# Learned estimates of DFT results for materials that may not exist

the junction between gallium antimonide and In0.875Al0.0625Ga0.0625As, coherently strained to (001)-oriented InP was studied in ML-HSE06 + SOC (remark: this method failed a lab check), where its hole barrier from the first layer into the second equals 0.77 eV. Ti9Ga2Ge2C3 [P1] was studied in ML-DFT-r2SCAN, where its shear modulus equals 95 GPa. Within ML-r²SCAN, averaged at 300 K, over all directions, Be6Sn2Po3SeS4 [C2/c] is found to have a mean hole mass of 0.35 mₑ. Within ML-G0W0 with spin-orbit coupling, NaCaBrCl2 [Cmc2_1] is found to have an estimated band gap of 7.86 eV. AcInFe2S4O2 [P4/nmm] was studied in ML-DFT-HSE06, where its estimated band gap equals 1.54 eV. The point defect Sr_Mg in SrMg3SiP4 [I4_1/a] was studied in ML-DD-RSH-CAM (remark: further charges may be stable), where its transition level above valence band (0/-1) equals 2.35 eV. Within ML-r²SCAN+rVV10, Cu(FCN)2 [P-1] is found to have a hole mass of 5.6 m_e. Within ML-r²SCAN+D3, amorphous Te28As14S58 (remark: a learned potential made the glass) is found to have a formation energy of 0.03 eV/atom.